Surrogate-model predictions

compound  symmetry  system  method  remark  result
4H-SiC  -  Hf–vacancy complex (Hf_C–V_Si)  ML-estimated HSE  shallow levels aren't counted  (2+/+) charge transition level above the VBM 0.76 eV
CdTe  -  Cl–Ge complex (Cl_Te–Ge_Cd)  surrogate HSE  -  pair binding energy (positive if bound) for neutral pair from neutral constituents 0.67 eV
theta-Al₂O₃  -  Ca–La complex (Ca_Al–La_Al)  ML-HSE  -  pair binding energy (positive if bound) for EF = Ev + Eg/2 0.1 eV
beta-Ga₂O₃  -  Ca–Cr complex (Ca_Ga–Crᵢ)  ML-HSE  -  pair binding energy (positive if bound) for Fermi level at the host's own trapped hole's level 0.73 eV
MgO  -  Ga–Mn complex (Ga_Mg–Mnᵢ)  estimated HSE  -  pair binding energy (positive if bound) for Ga_Mg⁰ + Mnᵢ⁰ → (Ga_Mg–Mnᵢ)⁰ 1.11 eV
zircon-type ZrSiO₄  -  Ge–Zn complex (Ge_Si–Zn_Si)  ML-HSE  -  pair binding energy (positive if bound) for EF = Ev + Eg/2 0.03 eV
monoclinic HfO₂  P2₁/c, #14  complex formed by Hf-site C and an interstitial vanadium atom  ML-estimated HSE  -  pair binding energy (positive if bound) for C_Hf⁴⁻ + vanadiumᵢ⁻ → (C_Hf–vanadiumᵢ)⁵⁻ 2.48 eV
HfZrO₄  Pc, #7  Lu–Ta complex (Lu_Hf–Ta_Zr), ordered alloy structure  surrogate HSE  -  pair binding energy (positive if bound) for Fermi level at the host's own trapped hole's level -0.02 eV
CuAu-type InGaAs₂  -  vacancy–vacancy complex (V_Ga–V_Ga), ordered alloy structure  ML-predicted HSE  -  pair binding energy (positive if bound) for V_Ga⁻ + V_Ga⁻ → (V_Ga–V_Ga)²⁻ 0.61 eV
2H-MoS₂  P6₃/mmc, #194  F–Y complex (F_S–Y_Mo)  estimated HSE  shallow levels aren't counted  (-/2-) charge transition level below the CBM 0.3 eV
zinc-blende SiGe  F-43m  La on Si's site next to Pd on Si's site, an ordered alloy  surrogate HSE  -  pair binding energy (positive if bound) for La_Si⁻ + Pd_Si⁻ → (La_Si–Pd_Si)²⁻ -0.03 eV
InGaZnO₄  P2/m, #10  Mn–vacancy complex (Mn_Ga–V_O), ordered alloy structure  surrogate HSE  shallow levels aren't counted  (3+/2+) charge transition level above the VBM 0.35 eV